# Predictions of a model fitted to DFT for real and hypothetical materials

CaCe2Co12C12 [P-3m1] / ML-r²SCAN / absolute DOS spin polarization at E_F: 4 %
Ta₅CrFe₂ [I4/mmm] / ML-r²SCAN / ε_2 at 5 eV excluding the intraband (Drude) term: 13
strontium vanadate chlorapatite (Sr₅V₃O₁₂Cl) / ML-r2SCAN + SOC / SOC-corrected r2SCAN band gap: 4.4 eV
Pt₅AgGe [P4/mmm] / ML-r²SCAN / density of states at the Fermi level: 0.7 per eV per atom
Ti₈AlSn₂ [C2/m] / ML-r²SCAN / transverse sound velocity: 3.1 km/s
Ra4CaAu2O8 [I4/mmm] / ML-r²SCAN / bulk modulus: 81 GPa
Ba₂NiGa₁₀ [I4/mmm] / ML-r²SCAN / ε_2 at 0.75 eV excluding the intraband (Drude) term: 46
P21/m HfSe3(001) on Fm-3m SrO(100) / ML-r2SCAN+rVV10 with HSE06 band edges / conduction band offset (film relative to the substrate): -3.8 eV